Formula  Symmetry  Functional  Splitting between the top valence band and the next same-spin band [eV]
KRbUO4  R3c  ML-r²SCAN  0.146
Rb5NiO4  Pbca, orthorhombic  ML-r2SCAN+U  0.000
CuFe2(PO4)2F2  P1  ML-r2SCAN+U  0.232
RbLiReI6  P2_1, monoclinic  ML-r2SCAN+rVV10  0.008